Surrogate-model predictions for real and hypothetical materials.

compound  symmetry  method  remark  result
BiMg4Al5Te10  P1  ML-r2SCAN+rVV10  -  Young's modulus (Y) 42.7 GPa
SrBaCr$_2$O$_8$  P$\bar{3}$  ML-r2SCAN  -  electron DOS mass m$_{de}$ 9.0 mₑ
Pt3H5Sb3O8  Cmc21  ML-r2SCAN+rVV10 shifted to the HSE06 gap  -  refractive index for 589 nm light polarised parallel to the c-axis 2.34
iridium oxide (110)/Y$_3$TaO$_7$(110) stack  -  ML-r2SCAN+rVV10 with HSE06 band edges  this method failed a lab check  Φ$_{Bp}$ 2.11 eV